Values estimated by a neural network for possibly hypothetical materials:

Calculations on Zr$_{0.87}$Ti$_{0.08}$La$_{0.05}$O$_{1.975}$ glass with ML-r2SCAN (remark: a learned potential made the glass) yield a low-frequency dielectric constant of 24.4. With ML-r2SCAN, we obtain for Si$_{0.59}$Hf$_{0.32}$B$_{0.09}$O$_{1.955}$ glass (remark: a learned potential made the glass) a low-frequency dielectric constant of 6.70.